Estimates, from a fitted model

# ML-estimated thermal conductivity [W m⁻¹ K⁻¹]; ML-estimated melting temperature [kelvins]; ML-estimated Debye temperature [K]
GaS₂, 4.11, 1100, 266
InTeAs, 1.55, 960, 180
Sr₃Mg₁₁Si₄Ge₃, 2.42, 1400, 441
CrPd₂, 32.7, 1700, 334
Mo0.26W0.74S1.56Se0.44, 41.1, 1500, 269
BaFeCu₂O₄F (I4/mcm), 2.61, 1400, 359
Cs₃YbSe₃O₁₂, 1.35, 1000, 207
Te₅AgSb₃, 0.60, 770, 157
CuCr₀.₉Sn₁.₁S₄, 1.26, 1200, 302
Cd0.94Be0.06Te, 2.44, 1200, 163
Cd₃As₁.₅₅P₀.₄₅, 1.51, 1000, 193
MgBiSeO, 2.17, 1200, 230
SnTe₂, 1.66, 840, 153
Zn2As3F19, 2.03, 450, 254
Al₀.₆₉Ga₀.₃₁N, 30.0, 2400, 808
Nb₀.₂₆Ta₀.₇₄Se₂, 4.78, 1600, 205